Within ML-r²SCAN+rVV10, a ThGe(100) (Fm-3m)/BaCu2S2(001) (Pnma) junction, coincidence cell 2 is found to have a shortest distance across of 2.32 Å.

Within ML-r²SCAN+U, FeK2O6S2 [#12] is found to have a minimum lattice thermal conductivity of 0.94 W/(m K).

Within ML-r²SCANh, CuBe2AlS4 (copper beryllium aluminum sulfide) [#31] is found to have a net magnetic moment of 0.000 μB per atom.

Within ML-r²SCAN+rVV10, RbK2GaAs2 [Ibam] is found to have a density of 3.45 g/cm³.